crystal & space group & case & theory & defect formation enthalpy ΔH$_{f}$ [eV] \\
\hline
silver cobalt telluride AgCoTe$_{4}$ & C2/m & neutral V$_{\mathrm{Te}}$ center, Te-rich & ML-r²SCAN & 1.14 \\
LN & Pna2$_{1}$ & neutral V$_{\mathrm{Li}}$ center, Li-rich & ML-r²SCAN & 5.39 \\
Ba$_{8}$Pd$_{3}$Cu intermetallic & R-3m & neutral V$_{\mathrm{Cu}}$ center, Cu-rich & ML-r²SCAN & 0.05 \\
Ba$_{2}$BrN & Ccc2 & neutral V$_{\mathrm{Br}}$ center, Br-rich & ML-r²SCAN & 4.12 \\